Predictions of a model fitted to DFT for known or invented materials

CdTe₀.₄₃₇₅S₀.₅₆₂₅–Hg₀.₃₁₂₅Cd₀.₁₈₇₅Mg₀.₅Se heterointerface on a (001) Zn₀.₁₂₅Cd₀.₈₇₅Se substrate; ML-HSE06 with spin–orbit coupling; estimated first layer's gap 1.30 eV
In0.1875Al0.625Ga0.1875As/ZnS0.625Se0.0625Te0.3125 on InP(001); ML-HSE06 with spin–orbit coupling; estimated first layer's gap 1.65 eV
Al₀.₈₇₅In₀.₁₂₅N–Ga₀.₆₂₅Al₀.₃₇₅N heterointerface on a (0001) GaN substrate; ML-HSE06 with spin–orbit coupling; estimated first layer's gap 4.37 eV
GaAs0.875Sb0.125/GaAs0.625Sb0.375 on GaSb(001); ML-HSE06 with spin–orbit coupling; estimated first layer's gap 0.212 eV
In₀.₁₈₇₅Al₀.₇₅Ga₀.₀₆₂₅Sb–Al₀.₃₁₂₅In₀.₆₈₇₅As heterointerface on a (001) InP substrate; ML-HSE06 with spin–orbit coupling; estimated first layer's gap 0.86 eV
Al0.6875Ga0.3125As/ZnSe on Ge(001); ML-HSE06 with spin–orbit coupling; estimated first layer's gap 1.96 eV
In₀.₁₈₇₅Al₀.₂₅Ga₀.₅₆₂₅As₀.₃₁₂₅Sb₀.₆₈₇₅–Al₀.₁₈₇₅In₀.₈₁₂₅As heterointerface on a (001) In₀.₅₆₂₅Al₀.₄₃₇₅As substrate; ML-HSE06 with spin–orbit coupling; estimated first layer's gap 0.83 eV
Zn₀.₉₃₇₅Mg₀.₀₆₂₅O–In₀.₂₅Al₀.₅₆₂₅Ga₀.₁₈₇₅N heterointerface on a (0001) GaN substrate; ML-HSE06 with spin–orbit coupling; estimated first layer's gap 2.62 eV
Sn₀.₀₆₂₅Ge₀.₉₃₇₅–Sn₀.₀₉₃₇₅Ge₀.₉₀₆₂₅ heterointerface on a (001) Ge₀.₈₇₅Sn₀.₁₂₅ substrate; ML-HSE06 with spin–orbit coupling; estimated first layer's gap 0.341 eV
GaSb–In₀.₉₃₇₅Al₀.₀₆₂₅As₀.₈₁₂₅Sb₀.₁₈₇₅ heterointerface on a (001) InAs substrate; ML-HSE06 with spin–orbit coupling; estimated first layer's gap 0.61 eV
ZnTe₀.₆₂₅S₀.₃₇₅–GaSb heterointerface on a (110) MgS₀.₃₁₂₅Te₀.₆₈₇₅ substrate; ML-HSE06 with spin–orbit coupling; estimated first layer's gap 0.92 eV
Mg0.125Zn0.875O/Al0.5Ga0.5N on AlN(0001); ML-HSE06 with spin–orbit coupling; estimated first layer's gap 2.67 eV
Ga₀.₃₇₅In₀.₆₂₅As–Al₀.₁₈₇₅In₀.₈₁₂₅P heterointerface on a (001) InP substrate; ML-HSE06 with spin–orbit coupling; estimated first layer's gap 0.525 eV
Hg0.5Cd0.5S/InAs on InP(001); ML-HSE06 with spin–orbit coupling; estimated first layer's gap 1.14 eV
Hg0.125Mg0.875Se0.0625Te0.9375/Hg0.375Cd0.625S0.25Te0.75 on CdTe(001); ML-HSE06 with spin–orbit coupling; estimated first layer's gap 2.29 eV
AlSb–In₀.₄₃₇₅Al₀.₅₆₂₅As₀.₈₇₅P₀.₁₂₅ heterointerface on a (001) InP substrate; ML-HSE06 with spin–orbit coupling; estimated first layer's gap 1.06 eV